Estimated by a model fitted to DFT

β-gallium oxide (C2/m, no. 12), iron interstitial defect neighboring a magnesium dopant on a gallium site by ML-estimated hybrid DFT (HSE06) => binding energy (positive if they attract) (Mg_Ga(-1) + Fe_i(+1) → Mg_Ga–Fe_i(0)) 0.6 eV
CuAu-I ordered InGaAs₂, sodium dopant on an indium site neighboring a potassium dopant on a gallium site, alloy with ordered site occupancy by ML-hybrid DFT (HSE06) => binding energy (positive if they attract) (between neutral defects) 0.81 eV
InGaZnO4 (P2/m), P on O's site next to Si on In's site, an ordered alloy by surrogate hybrid DFT (HSE06) => binding energy (positive if they attract) (between neutral defects) 1.8 eV
4H-silicon carbide, carbon self-interstitial neighboring a palladium dopant on a carbon site by ML-hybrid DFT (HSE06) => binding energy (positive if they attract) (Pd_C(-1) + C_i(0) → Pd_C–C_i(-1)) 2.23 eV
theta-alumina, tungsten dopant on an aluminum site neighboring a lanthanum dopant on an aluminum site by ML-estimated hybrid DFT (HSE06) => binding energy (positive if they attract) (between neutral defects) 0.23 eV
rhombohedral lanthanum aluminate, sodium dopant on an aluminum site neighboring a molybdenum dopant on a lanthanum site by ML-hybrid DFT (HSE06) => binding energy (positive if they attract) (Mo_La(+1) + Na_Al(-2) → Mo_La–Na_Al(-1)) 0.78 eV
ZrSiO4 (I41/amd), Hf on Si's site next to In on Zr's site by estimated hybrid DFT (HSE06) => binding energy (positive if they attract) (Fermi level at mid-gap) 0.1 eV
alpha-quartz germanium dioxide (P3₁21, no. 152), silicon dopant on an oxygen site neighboring a magnesium dopant on a germanium site by ML-hybrid DFT (HSE06) => binding energy (positive if they attract) (Mg_Ge(0) + Si_O(0) → Mg_Ge–Si_O(0)) 4.83 eV
cubic indium oxide, tungsten dopant on an indium site neighboring a cadmium dopant on an indium site by ML-predicted hybrid DFT (HSE06) => binding energy (positive if they attract) (Cd_In(-1) + W_In(+3) → Cd_In–W_In(+2)) 1.37 eV
sinoite (disilicon dinitride oxide), potassium interstitial defect neighboring a magnesium dopant on a silicon site by ML-estimated hybrid DFT (HSE06) => binding energy (positive if they attract) (between neutral defects) 6.24 eV
monoclinic ZrO2 (P21/c), Si on Zr's site next to interstitial Cr by estimated hybrid DFT (HSE06) => binding energy (positive if they attract) (Si_Zr(+1) + Cr_i(+3) → Si_Zr–Cr_i(+4)) 0.73 eV
monoclinic HfO2 (P21/c), Nb on Hf's site next to interstitial Co by ML-estimated hybrid DFT (HSE06) => binding energy (positive if they attract) (Fermi level at the conduction band's bottom) 0.26 eV